Estimated by a model fitted to DFT

[surrogate r²SCAN+rVV10] Pm-3m HoRh(110) on Pm-3m NiAl(110): interfacial work of separation = 2.97 J m-2